ML estimates (not simulated directly):

We ran ML-r²SCAN+rVV10 with HSE06 band edges on Pt3Sn(111) on MgWO4(−111) (wolframite structure) and found that its Schottky barrier Φ$_{n}$ is 1.13 eV. When Co(0001) on ThO2(111) (fluorite structure) is calculated with ML-r²SCAN+rVV10 with HSE06 band edges, the Schottky barrier Φ$_{n}$ is 2.36 eV. We ran ML-r²SCAN+rVV10 with HSE06 band edges on the Cu$_{3}$Au(111)/Ca-terminated CaZrO$_{3}$(010) (orthorhombic perovskite structure) interface and found that its Schottky barrier Φ$_{n}$ is 2.28 eV. We ran ML-r²SCAN+rVV10 with HSE06 band edges on the Cr(110)/LaScO$_{3}$(010) (orthorhombic perovskite structure) interface and found that its Schottky barrier Φ$_{n}$ is 2.22 eV. We ran ML-r²SCAN+rVV10 with HSE06 band edges on Pt(001) on MgGa2O4(001) (spinel structure) and found that its Schottky barrier Φ$_{n}$ is 2.18 eV. When the Y(0001)/LaInO$_{3}$(100) (orthorhombic perovskite structure) interface is calculated with ML-r²SCAN+rVV10 with HSE06 band edges, the Schottky barrier Φ$_{n}$ is 0.58 eV. When the Ir(001)/BaO-terminated BaSnO$_{3}$(001) (cubic perovskite structure) interface is calculated with ML-r²SCAN+rVV10 with HSE06 band edges, the Schottky barrier Φ$_{n}$ is -0.04 eV. When the NiAl(110)/Sr-terminated SrHfO$_{3}$(010) (orthorhombic perovskite structure) interface is calculated with ML-r²SCAN+rVV10 with HSE06 band edges, the Schottky barrier Φ$_{n}$ is 2.05 eV. We ran ML-r²SCAN+rVV10 with HSE06 band edges on the Fe(110)/KMgF$_{3}$(110) (cubic perovskite structure) interface and found that its Schottky barrier Φ$_{n}$ is 3.24 eV. We ran ML-r²SCAN+rVV10 with HSE06 band edges on the CuPd(110)/Sr-terminated SrHfO$_{3}$(010) (orthorhombic perovskite structure) interface and found that its Schottky barrier Φ$_{n}$ is 3.03 eV. When the Pd(111)/MgF$_{2}$(110) (rutile structure) interface is calculated with ML-r²SCAN+rVV10 with HSE06 band edges, the Schottky barrier Φ$_{n}$ is 3.52 eV. We ran ML-r²SCAN+rVV10 with HSE06 band edges on Al(001) on LaScO3(010) (orthorhombic perovskite structure) and found that its Schottky barrier Φ$_{n}$ is 2.15 eV. We ran ML-r²SCAN+rVV10 with HSE06 band edges on the Sn(100)/Sn-terminated CaSnO$_{3}$(010) (orthorhombic perovskite structure) interface and found that its Schottky barrier Φ$_{n}$ is 1.14 eV. We ran ML-r²SCAN+rVV10 with HSE06 band edges on Bi(0001) on ZrO2(111) (baddeleyite structure) and found that its Schottky barrier Φ$_{n}$ is 1.42 eV. When Fe(110) on CaWO4(112) (scheelite structure) is calculated with ML-r²SCAN+rVV10 with HSE06 band edges, the Schottky barrier Φ$_{n}$ is 1.21 eV. When the Pt(111)/LaPO$_{4}$(001) (monazite structure) interface is calculated with ML-r²SCAN+rVV10 with HSE06 band edges, the Schottky barrier Φ$_{n}$ is 4.23 eV. We ran ML-r²SCAN+rVV10 with HSE06 band edges on the Au(001)/La$_{2}$SiO$_{5}$($\bar{1}$01) (X1 oxyorthosilicate structure) interface and found that its Schottky barrier Φ$_{n}$ is 3.55 eV. We ran ML-r²SCAN+rVV10 with HSE06 band edges on the Al(111)/InTaO$_{4}$(010) (wolframite structure) interface and found that its Schottky barrier Φ$_{n}$ is 1.09 eV. When the Bi(0001)/CaTiO$_{3}$(001) (orthorhombic perovskite structure) interface is calculated with ML-r²SCAN+rVV10 with HSE06 band edges, the Schottky barrier Φ$_{n}$ is 0.67 eV. When the La(001)/NaTaO$_{3}$(001) (orthorhombic perovskite structure) interface is calculated with ML-r²SCAN+rVV10 with HSE06 band edges, the Schottky barrier Φ$_{n}$ is -0.06 eV. We ran ML-r²SCAN+rVV10 with HSE06 band edges on the Pt(111)/LaGaO$_{3}$(100) (orthorhombic perovskite structure) interface and found that its Schottky barrier Φ$_{n}$ is 2.72 eV. When the In(101)/YAlO$_{3}$(010) (orthorhombic perovskite structure) interface is calculated with ML-r²SCAN+rVV10 with HSE06 band edges, the Schottky barrier Φ$_{n}$ is 3.52 eV. We ran ML-r²SCAN+rVV10 with HSE06 band edges on Ni(111) on BP(110) (zinc blende structure) and found that its Schottky barrier Φ$_{n}$ is 1.37 eV. We ran ML-r²SCAN+rVV10 with HSE06 band edges on Bi(0001) on YPO4(100) (zircon structure) and found that its Schottky barrier Φ$_{n}$ is 3.52 eV.